Estimates, from a fitted model

# ML-estimated lattice constant c [angstroms]; ML-estimated Debye temperature [K]; ML-estimated formation enthalpy [eV/atom]; ML-estimated volume modulus [gigapascals]
YFe1.33Ni0.67Si2 (I4/mmm) | 11.0, 467, -0.69, 130
Nb₂P₀.₃₆Ge₀.₆₄N (#194) | 14.7, 447, -0.93, 223
Ca₂Mg₂Ni(SeO)₂ (#139) | 17.5, 335, -2.12, 69
Sb0.78Ga0.22S (P63/mmc) | 16.9, 223, -0.40, 32.2
Ba₂PI (#166) | 29.4, 172, -1.65, 26.5
Hf2Sn3C4 (P63/mmc) | 13.0, 316, -0.08, 128
Rb₃B₂Cl₉ (#164) | 8.7, 152, -1.68, 9.7
Zn₄Eu₅Gd₈O₂₁ (#87) | 6.7, 361, -3.26, 129
LiAl2H6BrO6 (P63/mcm) | 7.6, 427, -1.90, 37.9
YbCoSn (P-62m) | 4.16, 242, -0.49, 84
MgVSe₃ (#194) | 11.0, 231, -0.97, 48.9
Y₆Ca₈OF₃₂ (#148) | 10.9, 438, -4.32, 89
TbZr₃F₁₅ (#160) | 11.3, 371, -4.06, 63
Y₈PdGe₃ (#186) | 6.6, 281, -0.79, 66
LiB₂Cu₂C (#139) | 10.7, 478, -0.10, 128
DyMg₂Si₂ (#139) | 7.6, 417, -0.47, 69
LiIrO2 (R-3m) | 12.8, 366, -1.28, 140
GdPdIr (#189) | 6.3, 225, -0.77, 152
MgLaPO (#166) | 16.3, 407, -2.35, 85
Na₀.₉₉Ti₀.₈Si₀.₂O₂ (#166) | 16.4, 601, -2.80, 113
Ti3Si0.6Ge0.4C2 (P63/mmc) | 19.3, 742, -0.90, 173
Cd0.97Mg0.03CO3 (R-3c) | 17.3, 398, -1.59, 99
BaDyNi₄O₇ (#159) | 10.3, 389, -2.03, 132
NaV₀.₂₂Fe₁.₇₈PS₂O₁₂ (#167) | 17.2, 470, -1.88, 59